Task: estimate the ML-r2SCAN and r2SCAN+rVV10 result for monoclinic ordered AgInTe1.5S0.5 in C2.
Answer: clamped-ion dielectric permittivity ε(∞) 9

Task: estimate the ML-r2SCAN+D3 result for a-Hg–Ge–Se (16 at.% Hg, 36 at.% Ge and 48 at.% Se) (remark: a learned potential made the glass).
Answer: energy of formation -0.2 eV per atom